NaCa3SiS3 [P31] was studied in ML-r2SCAN shifted to the HSE06 gap, where its birefringence at long wavelengths equals 0.060.
Within ML-DFT-r2SCAN, Pd5 Se1 Ti1 [P4/mmm, No. 123] is found to have a widest phonon gap of 4 cm-1.
Ag6 Au1 Ca4 Si3 [Pmm2, No. 25] was studied in ML-DFT-r2SCAN, where its interband ε2 (3 eV) equals 10.1.
Within ML-r2SCAN shifted to the HSE06 gap, Ag2 Fr1 K1 O8 S2 [P212121, No. 19] is found to have a refractive index at 589 nm (along c) of 1.69.
Cu2 Mo1 Pd1 [Fm-3m, No. 225] was studied in ML-DFT-r2SCAN, where its lead of parallel spins over the best other order equals -2 meV per magnetic atom.
Within ML-r2SCAN+rVV10, InSbSe [Pm] is found to have an estimated gap slope with log volume of 0.50 eV.
Within ML-r2SCAN+rVV10, Fr2LiTaS4 [Fddd] is found to have an estimated gap slope with log volume of 0.62 eV.
Within ML-DFT-r2SCAN, MnFeCuSnS4 [I-42m] is found to have a vibrational free energy (600 K) of -151 meV/atom.
Within ML-DFT-r2SCAN, Hg3 K3 Rb1 S11 Sn3 [P-1, No. 2] is found to have a vibrational free energy (100 K) of 22.1 meV/atom.
B2 S6 Sr1 [Cmc21, No. 36] was studied in ML-r2SCAN+rVV10, where its hydrostatic bulk modulus equals 28 GPa.
Within ML-DFT-HSE06, Br3 Ca3 P1 [Pm-3m, No. 221] is found to have an estimated band gap with spin-orbit coupling of 2.58 eV.
Within ML-r2SCAN+U, B6 Ni1 O24 V5 [P1, No. 1] is found to have a bulk over shear modulus of 1.78.
Within ML-r2SCAN+rVV10, Gd1 La3 S16 Sn3 Th9 [Pm-3m, No. 221] is found to have a density of 7.25 g/cm³.
La6 Sn14 Zn7 [I41/a, No. 88] was studied in ML-DFT-r2SCAN, where its reflectance (650 nm) equals 60.3 %.
K2 O7 Th1 Ti2 [Cmc21, No. 36] was studied in ML-r2SCAN shifted to the HSE06 gap + SOC, where its efficiency of an ideal solar cell 0.5 μm thick by direct absorption equals 0.1 %.
Within ML-DFT-r2SCAN, Hf1 Mg4 Pt1 Si5 Zr2 [P-6, No. 174] is found to have an elastic constant (C13) of 65 GPa.